Crystal & Space group & Case & Functional & Remark & Result \\
\hline
FeO$_{8}$TaW$_{2}$ & P2/c & - & ML-r2SCAN+U & - & electron effective mass 4.7 electron masses \\
Y9Ti10In6Ag6Sn21 & Amm2 & Ag and Sn on each other's sites, charge: 0 & ML-DFT (r2SCAN) & - & energy to exchange two nearby atoms 0.36 eV \\
Ag$_{8}$Co$_{3}$Fe$_{4}$O$_{16}$Si(010) surface & P-1 & from the bulk band edges & ML-hybrid DFT (HSE06) & - & ionization energy 5.85 eV \\
Al$_{0.42}$B$_{0.21}$Zr$_{0.2}$Si$_{0.17}$O$_{1.685}$ glass & - & - & ML-r2SCAN+rVV10 & a learned potential made the glass & Young's modulus 102 GPa \\
bismuth & R-3m & rhodium dissolved at low concentration & ML-r2SCAN+rVV10 & - & heat of solution from its element 1.18 eV \\
PbHfO$_{3}$/SrHfO$_{3}$ heterojunction on a (001) BiScO$_{3}$ substrate & - & - & an ML model of a dielectric-dependent hybrid + spin-orbit coupling & this method failed a lab check & electron barrier from the first layer into the second 1.74 eV \\
NbCr2 on 6H-SiC(000-1) & - & - & ML-DFT (r2SCAN) & - & interface energy 1.84 J/m² \\
Y4Se3S & I4/mmm & - & ML-r2SCAN, from the Fermi surface & - & mean plasma frequency 5.50 eV \\
BaTi$_{0.5}$Hf$_{0.5}$O$_{3}$/KNb$_{0.75}$Ta$_{0.25}$O$_{3}$ heterojunction on a (001) BaSnO$_{3}$ substrate & - & - & an ML model of a dielectric-dependent hybrid + spin-orbit coupling & this method failed a lab check & electron barrier from the first layer into the second -1.08 eV \\
WO$_{3}$(001) covered by CaMg$_{2}$As$_{2}$(0001) & - & - & ML-r2SCAN+rVV10 & this method failed a lab check & work of separation 0.95 J/m² \\
Mn2CrSnS6 & R3 & - & ML-DFT (r2SCAN) & - & shear modulus 37.2 GPa \\
bilayer of LuHCl & - & - & ML-r2SCAN+rVV10 & this method failed a lab check & work of separation 0.236 J/m² \\
Bi$_{2}$S$_{11}$Ti$_{4}$ & C2/c & Nb substituting for Ti, in the growth that favours it most & ML-r2SCAN with HSE06 band edges & further charges may be stable & formation energy with Fermi level in mid gap 0.15 eV \\
Ge$_{0.23}$Te$_{0.33}$Se$_{0.44}$ glass & - & - & ML-r2SCAN with HSE06's shift & a learned potential made the glass; this method failed a lab check & predicted Tauc gap 1.08 eV \\
Al$_{3}$Fe$_{2}$O$_{12}$Tl$_{3}$ & Ia-3d & - & ML-r2SCAN+U & - & predicted band gap 1.61 eV \\
C$_{4}$MnV$_{8}$ & C2/m & neutral Mn monovacancy, Mn-rich & ML-DFT (r2SCAN) & - & formation energy 2.19 eV \\
Ti$_{0.66}$Si$_{0.34}$O$_{2}$ glass & - & - & an ML model of a learned potential & - & density 3.37 g/cm³ \\
Pd$_{8}$ScZn$_{2}$ & C2/m & - & ML-DFT (r2SCAN) & - & plasma frequency 3.69 eV \\
Zn$_{0.57}$Bi$_{0.43}$O$_{1.215}$ glass & - & - & ML-DFT (r2SCAN) & a learned potential made the glass & static dielectric constant 19.4 \\
AuV/amorphous ZrO$_{2}$ & - & - & ML-DFT (r2SCAN) & a learned potential made the glass; this method failed a lab check & effective work function 4.19 eV \\
InAs/In0.5625Al0.375Ga0.0625As0.625P0.375 on InP(110) & - & - & ML-HSE06 + spin-orbit coupling & this method failed a lab check & electron barrier from the first layer into the second 0.55 eV \\
monolayer HfSe2 on Tl(10-10) & - & - & ML-r2SCAN+rVV10 with HSE06 band edges & this method failed a lab check & electron barrier 0.18 eV \\
C4H5ClZr2O4 & P21/c & - & ML-r2SCAN+rVV10 & - & formation energy -1.37 eV per atom \\
amorphous Zr56B31Si13 & - & - & ML-DFT (r2SCAN) & a learned potential made the glass & density 5.81 g/cm³ \\
Hf2VN4 & P-1 & - & ML-DFT (r2SCAN) & - & predicted band gap 0.04 eV \\
Al$_{7}$O$_{12}$Sc & I-4 & - & ML-DFT (r2SCAN) & - & bulk modulus 208 GPa \\
Ag(111) on PtSi(210) (MnP type) & - & - & ML-r2SCAN+rVV10 & this method failed a lab check & work of separation 2.12 J/m² \\
Hf4CSe3 & R-3m & - & ML-r2SCAN+rVV10 & - & formation energy -1.26 eV per atom \\
InMg$_{2}$NaSe$_{4}$ & P2$_{1}$ & - & ML-r2SCAN+rVV10 & - & bulk modulus 36.5 GPa \\
Ag$_{6}$Ba$_{3}$Mg$_{4}$P$_{10}$Sr$_{2}$(001) surface & I4/mmm & - & ML-RPBE & - & adsorption energy of OH by RPBE -0.73 eV \\
MgO$_{6}$SiTe & C222$_{1}$ & - & ML-DFT (r2SCAN) & - & shear modulus 75 GPa \\
F$_{6}$FeFr$_{2}$K & Fm-3m & - & ML-r2SCAN+U & - & bulk modulus 40.0 GPa \\